# Predictions of a model fitted to DFT

| Formula | Space group | Functional | Bulk modulus B_0 [GPa] |
|---|---|---|---|
| Cs3TeAu3Se6S2 | C2/m | ML-r2SCAN+rVV10 | 17.9 |
| Mg3SnBr3 | Pm-3m | ML-r2SCAN+D4 | 38.3 |